Machine-learning estimates for possibly hypothetical materials

rhombohedral antimony [R$\bar{3}$m], isolated Fe impurity by ML-r2SCAN+rVV10 -> heat of solution from its element 1.74 eV
rhombohedral bismuth [R$\bar{3}$m], isolated Sb impurity by ML-r2SCAN+rVV10 -> heat of solution from its element 0.09 eV
gold, isolated Sc impurity by ML-r²SCAN -> heat of solution from its element -2.52 eV
tetragonal tin [I4$_{1}$/amd], isolated Se impurity by ML-r²SCAN -> heat of solution from its element -0.20 eV
cubic iridium [Im$\bar{3}$m], isolated Bi impurity by ML-r²SCAN -> heat of solution from its element 2.96 eV
rhombohedral lead [R$\bar{3}$m], isolated Si impurity by ML-r2SCAN+rVV10 -> heat of solution from its element 1.11 eV
bcc gallium [Im$\bar{3}$m], isolated La impurity by ML-r²SCAN -> heat of solution from its element -0.96 eV
hexagonal titanium [P6$_{3}$/mmc], isolated O impurity by ML-r²SCAN -> heat of solution from its element -3.88 eV